Estimates for ideal, clean interfaces

With ML-predicted r²SCAN+rVV10, we obtain for B2 TlCl(110) covered by monoclinic CoGe(001) (remark: this method failed a lab check: work of separation) a work of separation of 1.22 J/m².
With ML-predicted r²SCAN+rVV10, we obtain for cubic ZrO2(111) covered by tetragonal ZrS(001) (remark: this method failed a lab check: work of separation) a work of separation of 0.71 J/m².
Calculations on hexagonal Zr(0001) covered by cubic LaRu2(111) with ML-predicted r²SCAN+rVV10 yield a work of separation of 2.84 J/m².
Calculations on hexagonal NiSb(10-10) covered by body-centered cubic Li(110) with ML-predicted r²SCAN+rVV10 yield a work of separation of 1.94 J/m².
Calculations on tetragonal PbTiO3(210) covered by cubic Ti2C(100) with ML-predicted r²SCAN+rVV10 (remark: this method failed a lab check: work of separation) yield a work of separation of 3.48 J/m².
Calculations on trigonal TiTe2(0001) covered by rhombohedral As(0001) with ML-predicted r²SCAN+rVV10 yield a work of separation of 0.43 J/m².
With ML-predicted r²SCAN+rVV10, we obtain for P42/mnm CoGa3(111) on R-3m Bi4Se3(0001) a work of separation of 0.8 J/m².
Calculations on Pbcn W2C(010) on Im-3m W(110) with ML-predicted r²SCAN+rVV10 yield a work of separation of 5.76 J/m².
With ML-predicted r²SCAN+rVV10, we obtain for Pm-3m BaNbO3(110) on I4/mmm Bi2O2Se(103) (remark: this method failed a lab check: work of separation) a work of separation of 1.73 J/m².
With ML-predicted r²SCAN+rVV10, we obtain for monoclinic MoTe2(001) covered by D8m W5Si3(101) a work of separation of 1.38 J/m².
With ML-predicted r²SCAN+rVV10, we obtain for R-3m Sb2Te3(0001) on P-3m1 MgI2(01-11) a work of separation of 0.21 J/m².
With ML-predicted r²SCAN+rVV10, we obtain for cubic LaPb3(110) covered by cubic HfN(100) a work of separation of 1.33 J/m².
With ML-predicted r²SCAN+rVV10, we obtain for P63/mmc Mg(10-11) on Fd-3m NdPt2(100) a work of separation of 2.53 J/m².
Calculations on β-Mn-type Mo3Al2C(110) covered by cubic Ca(111) with ML-predicted r²SCAN+rVV10 yield a work of separation of 2.34 J/m².
With ML-predicted r²SCAN+rVV10, we obtain for Fd-3m PrMg2(111) on Fm-3m Cu(100) a work of separation of 2.4 J/m².
With ML-predicted r²SCAN+rVV10, we obtain for bct In(110) covered by hexagonal Hf(0001) a work of separation of 2.63 J/m².
Calculations on face-centered cubic Pb(111) covered by tetragonal CrO2(110) with ML-predicted r²SCAN+rVV10 yield a work of separation of 1.11 J/m².
Calculations on Na(110) bonded to scheelite-structured PbWO4(001) with ML-predicted r²SCAN+rVV10 (remark: this method failed a lab check: a work of adhesion's change between two substrates) yield a work of separation of 0.8 J/m².
Calculations on trigonal Ni2In3(0001) covered by orthorhombic CaAg(001) with ML-predicted r²SCAN+rVV10 yield a work of separation of 2.03 J/m².
Calculations on Cmcm VB(010) on P4/mmm TiAl(001) with ML-predicted r²SCAN+rVV10 yield a work of separation of 5.54 J/m².
Calculations on B2 NdCd(110) covered by cubic HoTl(100) with ML-predicted r²SCAN+rVV10 yield a work of separation of 2.21 J/m².
Calculations on K(110) bonded to rhenium diboride-structured ReB2(11−20) with ML-predicted r²SCAN+rVV10 (remark: this method has passed no lab check, and failed one on pairs that react) yield a work of separation of 1.44 J/m².
Calculations on Fe(110) bonded to rutile-structured MgF2(110) with ML-predicted r²SCAN+rVV10 (remark: this method failed a lab check: a work of adhesion's change between two substrates) yield a work of separation of 0.98 J/m².
Calculations on cubic Si(110) covered by body-centered cubic W(110) with ML-predicted r²SCAN+rVV10 (remark: this method failed a lab check: work of separation) yield a work of separation of 4.18 J/m².